| Crystal | Symmetry | Theory | Result |
|---|---|---|---|
| Nb$_{12}$Co$_{15}$SiNiAs$_{17}$ | I$\bar{4}$2d, no. 122 | ML-DFT (r2SCAN) | mean linear CTE at 300 K 7.2 10⁻⁶/K |
| TmCoC | Pnma | ML-r2SCAN, quasi-harmonic to first order | mean linear thermal expansion coefficient at 300 K from r2SCAN 6.5 10⁻⁶/K |
| SiV$_4$Se$_8$ | F$\bar{4}$3m, no. 216 | ML-DFT (r2SCAN) | mean linear CTE at 300 K 11.8 10⁻⁶/K |
| ZrRuB$_4$ | Pbam, no. 55 | ML-DFT (r2SCAN) | mean linear CTE at 300 K 5.9 10⁻⁶/K |
| InSi$_2$Sb | I$\bar{4}$2d, no. 122 | ML-r2SCAN, quasi-harmonic to first order | mean linear thermal expansion coefficient at 300 K from r2SCAN 5.1 10⁻⁶/K |
| Li$_{26}$NbBi$_9$ | P6$_3$/mcm, no. 193 | ML-r2SCAN+rVV10, quasi-harmonic to first order | mean linear thermal expansion coefficient at 300 K from r2SCAN 24.3 10⁻⁶/K |
| FeRh$_6$B$_3$ | Cm, no. 8 | ML-r2SCAN, quasi-harmonic to first order | mean linear thermal expansion coefficient at 300 K from r2SCAN 8.4 10⁻⁶/K |
| Mn$_4$CrSb$_2$As$_{12}$ | P$\bar{4}$m2, no. 115 | ML-r2SCAN, quasi-harmonic to first order | mean linear thermal expansion coefficient at 300 K from r2SCAN 11.6 10⁻⁶/K |